Values estimated by a neural network for real and hypothetical materials.

Within ML-r2SCAN+rVV10, Au(111) on CaCO3(10−14) (calcite structure) (remark: this method failed a lab check) is found to have a work of interfacial separation per unit area of 0.5 J m⁻².
Within ML-r2SCAN+D3, amorphous germanium-sulfur (25 at.% Ge and 75 at.% S) (remark: a learned potential made the glass) is found to have a formation energy per atom (ΔEf) of -0.2 eV/atom.
Within an ML model of a learned potential, a-Se0.51S0.21Ge0.17Sb0.11 is found to have a ρ of 3.9 g/cm3.
In(101) on Sc2O3(110) (bixbyite structure) was studied in ML-r2SCAN+rVV10 (remark: this method failed a lab check), where its work of interfacial separation per unit area equals 0.7 J m⁻².
Within ML-r2SCAN+rVV10, AlCuSeTe (space group Cc) is found to have a modulus of rigidity (G) of 29 GPa.
Within ML-GGA-PBEsol, the (21-30) surface of Al3IrY10 (space group P63/mmc) is found to have a surface energy of 1.2 J m⁻².
Within ML-r2SCAN+rVV10 with HSE06 band edges, Au(111) on BaWO4(001) (scheelite structure) is found to have an n-type Schottky barrier height of 3.0 eV.
A potassium dopant on a barium site (KBa) in Ba2GaNbO6 (space group Fm-3m) was studied in ML-DD-RSH-CAM (remark: further charges may be stable), where its (0/1-) level relative to the valence band maximum equals 1.2 eV.